Estimates for ideal, clean interfaces

[ML-estimated r2SCAN+rVV10] Ti(0001)/diamond-type C(001) interface (remark: this method failed its lab check): ideal work of separation (W_sep) = 5.4 J/m²
[ML-estimated r2SCAN+rVV10] Pt(111)/YF3(111) interface (remark: this method failed a lab check: a work of adhesion's change between two substrates): ideal work of separation (W_sep) = 0.6 J/m²
[ML-estimated r2SCAN+rVV10] PaAs(100)/NaCl(110) interface (remark: this method failed a lab check: work of separation): separation work = 0.6 J/m²
[ML-estimated r2SCAN+rVV10] CsH(100)/RbF(100) interface: separation work = 0.2 J/m²
[ML-estimated r2SCAN+rVV10] FePt(001)/Hf2Te(001) interface: separation work = 2.3 J/m²
[ML-estimated r2SCAN+rVV10] Ir(111)/BaSO4(100) interface (remark: this method failed a lab check: a work of adhesion's change between two substrates): ideal work of separation (W_sep) = 0.6 J/m²
[ML-estimated r2SCAN+rVV10] Cmcm ZrTe5(010) on I4/mcm Hf2Si(101): separation work = 1.4 J/m²
[ML-estimated r2SCAN+rVV10] Pm-3m LiTl(111) on P6/mmm AlB2(10-11): separation work = 1.5 J/m²
[ML-estimated r2SCAN+rVV10] Hf3Si2(100)/BaPd(010) interface: separation work = 1.7 J/m²
[ML-estimated r2SCAN+rVV10] SrPd5(10-10)/YZn(110) interface: separation work = 4.1 J/m²
[ML-estimated r2SCAN+rVV10] SiO2(001) (P41212)/BiOI(001) interface: separation work = 0.2 J/m²
[ML-estimated r2SCAN+rVV10] Sr2NI(10-14)/SnSe(100) (Pnma) interface: separation work = 0.7 J/m²